Estimated by a model fitted to DFT

When the Ga_C substitutional defect immediately neighbouring substitutional Be on the Si site in 4H-SiC (P63mc) is calculated with surrogate HSE06, the binding energy in the neutral charge state is 2.95 eV.
When the C_O-Te_O complex in m-ZrO2 is calculated with ML-estimated HSE06, the binding energy (positive if they attract) (C_O(0) + Te_O(0) → C_O–Te_O(0)) is 1.93 eV.
When the first-neighbour pair formed by a single Cl interstitial and the N interstitial in θ-Al2O3 is calculated with ML-estimated HSE06, the pair binding energy for a Fermi level at the valence band's top is -0.7 eV.
When substitutional Ge on the Al sublattice next to Mg in place of one La atom in rhombohedral LaAlO3 is calculated with estimated HSE06, the binding energy of the pair in charge state +1 is 0.08 eV.
We ran ML-HSE06 on substitutional Cu on the Ga sublattice next to a Ge atom occupying a Ga site in wurtzite GaN and found that its energy lowering upon pairing, Cu_Ga(-1) + Ge_Ga(+1) → Cu_Ga–Ge_Ga(0) is 0.56 eV.
We ran ML-HSE06 on a nearest-neighbor pair of Zn replacing a Ge atom and Bi substituting for Ge in diamond-cubic Ge (Fd-3m) and found that its energy gain upon Bi_Ge(+1) + Zn_Ge(-2) → Bi_Ge–Zn_Ge(-1) is 0.8 eV.
We ran surrogate HSE06 on B replacing a Hf atom next to N replacing an O atom in monoclinic HfO2 (P21/c) and found that its binding energy (positive if they attract) (between neutral defects) is 2.45 eV.
We ran estimated HSE06 on a complex of potassium replacing a silicon atom and zirconium replacing a silicon atom in α-quartz SiO2 and found that its binding energy (positive if they attract) (K_Si(-2) + Zr_Si(0) → K_Si–Zr_Si(-2)) is 0.58 eV.
We ran ML-predicted HSE06 on B occupying one Be site and Y at a site normally held by Be on neighbouring sites in wurtzite BeO (P63mc) and found that its pair binding energy for a Fermi level at the conduction band's bottom is 1.56 eV.
When a nearest-neighbor pair of a F_i interstitial and a Be_Ga substitution in β-Ga2O3 (C2/m) is calculated with ML-predicted HSE06, the defect-pair binding energy for Be_Ga(0) + F_i(0) → Be_Ga–F_i(0) is 0.99 eV.
When a complex of one Co atom in an interstitial position and F substituting for N at nearest-neighbour separation in h-BN is calculated with surrogate HSE06, the pair binding energy (F_N(0) + Co_i(+1) → F_N–Co_i(+1)) is 1.27 eV.
We ran ML-predicted HSE06 on Sb on Y's site next to W on Y's site in cubic Y2O3 and found that its fixed-charge binding energy (q = -3) is 0.84 eV.